Estimates for ideal, clean interfaces

{"formula": "Pnma LaInO3(001) on Im-3 IrP3(110)", "xc": "estimated r²SCAN+rVV10", "work of separation [J/m²]": 1.3}
{"formula": "P42/mnm CoGa3(111) on P63/mmc Ti(0001)", "xc": "estimated r²SCAN+rVV10", "work of separation [J/m²]": 3.79}
{"formula": "P6_3/mmc Lu(0001) on Pnnm NiSb2(010)", "xc": "estimated r²SCAN+rVV10", "work of separation [J/m²]": 2.76}
{"formula": "Cmcm YSi(001) on Pna21 MgGeN2(100)", "xc": "estimated r²SCAN+rVV10", "remark": "this method failed a lab check: work of separation", "work of separation [J/m²]": 2.4}
{"formula": "Im-3m Ta(110) on Pnnm PtGe2(010)", "xc": "estimated r²SCAN+rVV10", "work of separation [J/m²]": 3.76}
{"formula": "P-6m2 WC(11-20) on Pm-3m TiIr3(100)", "xc": "estimated r²SCAN+rVV10", "work of separation [J/m²]": 5.16}
{"formula": "Pm-3m LaPd3(100) on P2_1/c As2Se3(010)", "xc": "estimated r²SCAN+rVV10", "remark": "this method failed a lab check: work of separation", "work of separation [J/m²]": 1.64}
{"formula": "P31c Ge3N4(10-10) on Pm-3m RbGeI3(110)", "xc": "estimated r²SCAN+rVV10", "work of separation [J/m²]": 1.05}
{"formula": "F-43m ScAuSn(110) on F-43m GaAs(110)", "xc": "estimated r²SCAN+rVV10", "work of separation [J/m²]": 1.4}
{"formula": "MnP-structured NiSi(111)/Mo(110) interface", "xc": "estimated r²SCAN+rVV10", "remark": "this method has passed no lab check, and failed one on pairs that react", "work of separation [J/m²]": 4.26}
{"formula": "P6_222 TaGe2(10-11) on P-3m1 ZrTe2(0001)", "xc": "estimated r²SCAN+rVV10", "work of separation [J/m²]": 0.61}
{"formula": "F-43m LiZnN(110) on F-43m ZnSe(110)", "xc": "estimated r²SCAN+rVV10", "work of separation [J/m²]": 0.76}
{"formula": "Fm-3m Ba2MgWO6(100) on Pnma CaSnO3(010)", "xc": "estimated r²SCAN+rVV10", "work of separation [J/m²]": 2.69}
{"formula": "P2_12_12_1 BeO2H2(101) on R-3m KBiS2(10-14)", "xc": "estimated r²SCAN+rVV10", "work of separation [J/m²]": 0.44}
{"formula": "P-3m1 TiTe2(0001) on P-4m2 HgCdTe2(100) [zincblende (110)]", "xc": "estimated r²SCAN+rVV10", "remark": "this method failed a lab check: work of separation", "work of separation [J/m²]": 0.22}
{"formula": "P63/mmc Tm(0001) on P-3m1 BaMg2Sb2(0001)", "xc": "estimated r²SCAN+rVV10", "remark": "this method failed a lab check: work of separation", "work of separation [J/m²]": 1.51}
{"formula": "Fdd2 Y3Ge5(001) on Pm-3m Pd3Sn(100)", "xc": "estimated r²SCAN+rVV10", "work of separation [J/m²]": 3.99}
{"formula": "Cmcm VB(010) on Fm-3m ZrN(100)", "xc": "estimated r²SCAN+rVV10", "work of separation [J/m²]": 2.81}
{"formula": "Pm-3m BaMoO3(110) on Fm-3m CsF(100)", "xc": "estimated r²SCAN+rVV10", "remark": "this method failed a lab check: work of separation", "work of separation [J/m²]": 0.39}
{"formula": "Pnma Sb2S3(100) on I-42d AgGaTe2(101)", "xc": "estimated r²SCAN+rVV10", "work of separation [J/m²]": 0.22}
{"formula": "Im-3m Mo(110) on P63/mmc Ta3AlC2(0001)", "xc": "estimated r²SCAN+rVV10", "work of separation [J/m²]": 5.59}
{"formula": "I4/mcm W2B(001) on Pbca ZnSb(100)", "xc": "estimated r²SCAN+rVV10", "remark": "this method failed a lab check: work of separation", "work of separation [J/m²]": 3.11}
{"formula": "P6/mmm NdGa2(10-12) on P-6m2 ZrTe(10-10)", "xc": "estimated r²SCAN+rVV10", "work of separation [J/m²]": 1.2}
{"formula": "P6_3/mmc AuSn(10-11) on Fd-3m LuIr2(110)", "xc": "estimated r²SCAN+rVV10", "work of separation [J/m²]": 3.13}
{"formula": "tungsten carbide-structured MoC(10−11)/Sc(0001) interface", "xc": "estimated r²SCAN+rVV10", "remark": "this method has passed no lab check, and failed one on pairs that react", "work of separation [J/m²]": 3.76}
{"formula": "I4/mcm Ta2B(101) on Fm-3m Cu(110)", "xc": "estimated r²SCAN+rVV10", "work of separation [J/m²]": 4.04}
{"formula": "P4/mmm BaNb7O9(001) on P6_3/mmc Cd(10-11)", "xc": "estimated r²SCAN+rVV10", "work of separation [J/m²]": 0.85}
{"formula": "P6_3/mmc Zr2N2S(0001) on R-3m Ca2Pt3O8(0001)", "xc": "estimated r²SCAN+rVV10", "work of separation [J/m²]": 0.64}
{"formula": "rock salt-structured ZrN(001)/La(111) interface", "xc": "estimated r²SCAN+rVV10", "remark": "this method has passed no lab check, and failed one on pairs that react", "work of separation [J/m²]": 2.12}
{"formula": "P6_3/mmc GaSe(0001) on P6_3/mmc WS2(0001)", "xc": "estimated r²SCAN+rVV10", "work of separation [J/m²]": 0.28}
{"formula": "Pm-3m CoGa(110) on P6_3/mmc TlInS2(0001)", "xc": "estimated r²SCAN+rVV10", "remark": "this method failed a lab check: work of separation", "work of separation [J/m²]": 0.66}
{"formula": "Fd-3m NdMg2(100) on P4/mmm NbRu(101)", "xc": "estimated r²SCAN+rVV10", "work of separation [J/m²]": 2.81}